Estimated by a model fitted to DFT

trigonal CaZn2P2(10-11)/tetragonal CaMoO4(101) interface
functional: estimated r2SCAN+rVV10
interface separation energy: 0.67 J/m²

orthorhombic NbB(001)/orthorhombic Rb2P3(001) interface
functional: estimated r2SCAN+rVV10
remark: this method failed a lab check: work of separation
interface separation energy: 1.17 J/m²